Estimates for ideal, clean interfaces

hexagonal La(0001)/tetragonal ZnF₂(100) / surrogate r²SCAN+rVV10 (remark: this method failed a lab check: work of separation) / ideal work of separation (W_sep) 2.9 J/m2